Machine-learning estimates, not calculations

At the surrogate r²SCAN+rVV10 level, cubic Mo3Si(100) on cubic SrO(100) (remark: this method failed a lab check: work of separation) shows a work of separation of 1.34 J/m².

At the surrogate r²SCAN+rVV10 level, cubic LuS(100) on tetragonal V8N(100) shows a work of separation of 2.66 J/m².

According to surrogate r²SCAN+rVV10, tetragonal Nb5Si3(100) on cubic YAg(100) has a work of separation of 3.16 J/m².

According to surrogate r²SCAN+rVV10, cubic Pt(111) on cubic SrO(100) (remark: this method failed a lab check: work of separation) has a work of separation of 1.18 J/m².

According to surrogate r²SCAN+rVV10, cubic PaIr3(110) on monoclinic ScAl3N4(010) [wurtzite (11-20)] (remark: this method failed a lab check: work of separation) has a work of separation of 2.47 J/m².

At the surrogate r²SCAN+rVV10 level, Ru(0001) on CaTiO3(100) (orthorhombic perovskite structure) (remark: this method failed a lab check: a work of adhesion's change between two substrates) shows a work of separation of 1.2 J/m².

According to surrogate r²SCAN+rVV10, orthorhombic YGe(010) on orthorhombic ZrSi2(010) has a work of separation of 2.63 J/m².

At the surrogate r²SCAN+rVV10 level, Ta2O5(110) covered by Fe(110) (remark: this method failed a lab check: a work of adhesion's change between two substrates) shows a work of separation of 1.39 J/m².

At the surrogate r²SCAN+rVV10 level, cubic Co2MnSi(111) on tetragonal Ga2Te5(100) (remark: this method failed a lab check: work of separation) shows a work of separation of 2.56 J/m².

At the surrogate r²SCAN+rVV10 level, cubic NdPt2(110) on cubic SrHg(110) shows a work of separation of 2.27 J/m².

At the surrogate r²SCAN+rVV10 level, cubic Bi2Ru2O7(111) on cubic K(100) shows a work of separation of 1.77 J/m².

At the surrogate r²SCAN+rVV10 level, SiC(100) [F-43m] on cubic AgBr(100) shows a work of separation of 2 J/m².

According to surrogate r²SCAN+rVV10, cubic Pb(111) on orthorhombic FeAl3Si2(001) has a work of separation of 1.69 J/m².

At the surrogate r²SCAN+rVV10 level, TiSi2(001) [Fddd] on hexagonal Pt2Ge(10-10) shows a work of separation of 3.61 J/m².

According to surrogate r²SCAN+rVV10, hexagonal Hf(0001) on W(110) [Pm-3n] has a work of separation of 4.91 J/m².

At the surrogate r²SCAN+rVV10 level, rhombohedral NdAlO3(11-20) on TiO2(101) [I41/amd] shows a work of separation of 1.27 J/m².

At the surrogate r²SCAN+rVV10 level, cubic Pb(100) on orthorhombic TiSi(210) shows a work of separation of 1.26 J/m².

At the surrogate r²SCAN+rVV10 level, cubic LuMg(100) on cubic Gd2Ti2O7(100) (remark: this method failed a lab check: work of separation) shows a work of separation of 2.53 J/m².

At the surrogate r²SCAN+rVV10 level, tetragonal AlInP2(001) [zincblende (100)] on tetragonal Ba3In2O6(001) shows a work of separation of 0.98 J/m².

At the surrogate r²SCAN+rVV10 level, orthorhombic Ca2Ge(100) on orthorhombic Na2PtO2(001) shows a work of separation of 1.34 J/m².

At the surrogate r²SCAN+rVV10 level, Pm-3m ScPt(110) on Fd-3m Co3O4(110) (remark: this method failed a lab check: work of separation) shows a work of separation of 4.36 J/m².

According to surrogate r²SCAN+rVV10, hexagonal WN(0001) on rhombohedral Ni3Se2(10-11) has a work of separation of 3.09 J/m².

At the surrogate r²SCAN+rVV10 level, Pm-3m CoAl(100) on I41/amd ThCl4(101) (remark: this method failed a lab check: work of separation) shows a work of separation of 1.56 J/m².

According to surrogate r²SCAN+rVV10, cubic Ag(100) on cubic LiI(110) (remark: this method failed a lab check: work of separation) has a work of separation of 0.52 J/m².

According to surrogate r²SCAN+rVV10, orthorhombic Ir2Si(100) on hexagonal TiB2(10-12) has a work of separation of 5.35 J/m².

At the surrogate r²SCAN+rVV10 level, V(110) on LiAlO2(100) (γ-LiAlO2 structure) (remark: this method failed a lab check: a work of adhesion's change between two substrates) shows a work of separation of 0.87 J/m².

According to surrogate r²SCAN+rVV10, orthorhombic ScGe2(010) on rhombohedral NaTmS2(0001) (remark: this method failed a lab check: work of separation) has a work of separation of 0.86 J/m².

According to surrogate r²SCAN+rVV10, P63/m Nb3S4(10-10) on Pm-3m CsPbBr3(110) (remark: this method failed a lab check: work of separation) has a work of separation of 0.93 J/m².

According to surrogate r²SCAN+rVV10, orthorhombic IrGe(011) on trigonal Sb2Te(0001) has a work of separation of 1.09 J/m².

At the surrogate r²SCAN+rVV10 level, tetragonal CuAlSe2(110) on cubic Na2O(110) shows a work of separation of 1.66 J/m².

According to surrogate r²SCAN+rVV10, tetragonal TiAl(001) on hexagonal Cd(10-10) has a work of separation of 3.05 J/m².

According to surrogate r²SCAN+rVV10, rhombohedral ZnTiO3(0001) on cubic PrN(100) has a work of separation of 1.46 J/m².